| Compound | Space group | Case | Functional | Remark | Result |
|---|---|---|---|---|---|
| LaC2AtO6 | Iba2 | at 300 K | ML-DFT-r2SCAN | - | kL (no isotope scattering) 1.7 W m-1 K-1 |
| RbCd₃Ge₂As₄P | P-1 | - | ML-TASK | - | estimated band gap Eg 1.0 eV |
| Fe2Be3Mg | P63/mmc | (11-22) surface | ML-DFT-PBEsol | - | work function 4.2 eV |
| amorphous Ga₃₁Se₅₁Si₁₈ | - | - | ML-r2SCAN with HSE06's shift | a learned potential made the glass; this method failed a lab check | estimated E_Tauc 1.6 eV |
| Tl₂Pt₅S₆ | P2₁/c | temperature: 300 | ML-DFT-r2SCAN | - | direction-averaged phonon thermal conductivity of the isotopically pure crystal at 300 K from the Boltzmann transport equation with r2SCAN 2.0 W m-1 K-1 |
| AlAs₀.₈₇₅Sb₀.₁₂₅/In₀.₁₈₇₅Al₀.₃₁₂₅Ga₀.₅As heterojunction on InP(001) | - | - | ML-HSE06+SOC | this method failed a lab check | valence band discontinuity ΔEv (positive if higher in AlAs₀.₈₇₅Sb₀.₁₂₅) -0.2 eV |
| In0.125Ga0.875As/In0.25Ga0.75As on InAs(110) | - | - | ML-HSE06+SOC | this method failed a lab check | conduction band discontinuity ΔEc (positive if higher in In₀.₂₅Ga₀.₇₅As) 0.0 eV |
| Ca₂Se₃S₈ | P6₃mc | for T = 300 K | ML-r2SCAN+U | - | kL (no isotope scattering) 0.9 W m-1 K-1 |